Surrogate-model predictions

Fm-3m CoSi2(110) on P-6m2 NbN(10-10) was studied in surrogate r²SCAN+rVV10, where its W_sep equals 2.56 J/m2.
P-3m1 Ge2Sb2Te5(0001) on P63/mmc SrCuAs(11-20) was studied in surrogate r²SCAN+rVV10, where its W_sep equals 0.68 J/m2.
monoclinic niobium diantimonide (20-1)/titanium dioxide (100) (P4_2/mnm) was studied in surrogate r²SCAN+rVV10 (remark: this method failed a lab check: work of separation), where its W_sep equals 0.49 J/m2.
Within surrogate r²SCAN+rVV10, hexagonal magnesium (10-10)/orthorhombic AlGaN2 (100) [wurtzite (11-20)] (remark: this method failed a lab check: work of separation) is found to have a W_sep of 1.77 J/m2.
Within surrogate r²SCAN+rVV10, cubic indium monotelluride (110)/orthorhombic titanium monosilicide (110) is found to have a W_sep of 1.25 J/m2.
Within surrogate r²SCAN+rVV10, orthorhombic tungsten diphosphide (010)/orthorhombic magnesium silicon nitride (100) (remark: this method failed a lab check: work of separation) is found to have a W_sep of 1.69 J/m2.
orthorhombic iron monoboride (001)/cubic ScPt3 (110) was studied in surrogate r²SCAN+rVV10, where its W_sep equals 3.89 J/m2.
orthorhombic tungsten ditelluride (001)/tetragonal terbium arsenate (100) was studied in surrogate r²SCAN+rVV10 (remark: this method failed a lab check: work of separation), where its W_sep equals 0.31 J/m2.